These calculated values have been blurred a little, so none is exact

With approximate HSE06, we obtain for the 1NN complex of a single N atom replacing O with the N-on-O substitution in HfZrO4 in Pc (an ordered alloy) a binding energy (positive if they attract) (Fermi level at the conduction band's bottom) of -0.04 eV.
Calculations on a nearest-neighbor pair of a Cl_O substitution and beryllium replacing a gallium atom in beta-Ga2O3 in C2/m with approximate HSE06 yield a binding energy (Fermi level at mid-gap) of 1.67 eV.
With approximate HSE06, we obtain for Si on the In site next to substitutional Zn on the Ga sublattice in CuAu-I ordered InGaAs2 in P-4m2 (an ordered alloy) a binding energy of the 0 complex of 0.57 eV.
With approximate HSE06, we obtain for Cl on O's site next to Sr on Zr's site in monoclinic ZrO2 a binding energy (Fermi level at the conduction band's bottom) of 1.06 eV.
Calculations on a vacancy on the S sublattice and one Cl atom in place of a host S atom side by side in bulk 2H-MoS2 with approximate HSE06 yield a complex binding energy for total charge -1 of 0.65 eV.
Calculations on the H_i-H_i pair in A-La2O3 with approximate HSE06 yield a binding energy (positive if they attract) (between neutral defects) of 3.6 eV.
With approximate HSE06, we obtain for Al substituting for Si in the first coordination shell of one C atom in an interstitial position in diamond cubic Si in Fd-3m (remark: Al_Si–C_i can rearrange into a lower defect) a binding energy (positive if they attract) (Al_Si(-1) + C_i(+1) → Al_Si–C_i(0)) of 1.01 eV.
Calculations on a vacant Si site next to a H_i interstitial in β-Si3N4 with approximate HSE06 (remark: the host may rearrange around v_Si–H_i(-1); v_Si can rearrange into a lower defect) yield a pair binding energy at total charge -1 of 3.5 eV.
With approximate HSE06, we obtain for the Mg_Al-H_i complex in θ-Al2O3 a charge-conserving binding energy for Mg_Al(-1) + H_i(+1) → Mg_Al–H_i(0) of 0.77 eV.
Calculations on a single H interstitial and an extra H atom between lattice sites on neighbouring sites in zircon-type HfSiO4 with approximate HSE06 yield a binding energy for H_i(-1) + H_i(+1) → H_i–H_i(0) of 1.42 eV.
Calculations on the first-neighbour pair formed by a single Al atom replacing Hf and an empty O lattice site in monoclinic HfO2 with approximate HSE06 yield a fixed-charge binding energy for Al_Hf(-1) + v_O(+2) → Al_Hf–v_O(+1) of 1.44 eV.
Calculations on the first-neighbour pair formed by Te occupying one As site and Ga substituting for As in cubic GaAs with approximate HSE06 yield a binding energy at E_F = the conduction band's bottom of 0.41 eV.
With approximate HSE06, we obtain for one Al atom in place of a host Sc atom next to an interstitial H atom in cubic Sc2O3 in Ia-3 (remark: Al_Sc–H_i(-1) is lower with its parts further apart) a binding energy when E_F lies at the conduction band's bottom of -0.13 eV.
With approximate HSE06, we obtain for Mo on the W site paired with O on the Se site in bulk 2H-WSe2 a charge-conserving binding energy for Mo_W(0) + O_Se(0) → Mo_W–O_Se(0) of 0.03 eV.
Calculations on a complex of substitutional Sb on the Si sublattice and Sn on the Ge site in zinc-blende SiGe (an ordered alloy) with approximate HSE06 (remark: Sn_Ge(0) can rearrange into a lower defect) yield a binding energy (positive if they attract) (Sb_Si(+1) + Sn_Ge(0) → Sb_Si–Sn_Ge(+1)) of -0.34 eV.
With approximate HSE06, we obtain for a vacancy of B next to interstitial H in BN in F-43m a binding energy (attraction positive) for v_B(-2) + H_i(+1) → v_B–H_i(-1) of 6.23 eV.